Surrogate-model predictions for materials that may not exist (not first-principles results)

* MgZn2-type HoTc₂: ML-r2SCAN (remark: without LO-TO splitting) highest zone-center phonon frequency 281 cm-1
* Ba₂ZnSe₃ (Pnma): ML-r²SCAN+rVV10 (remark: without LO-TO splitting) highest zone-center phonon frequency 216 cm-1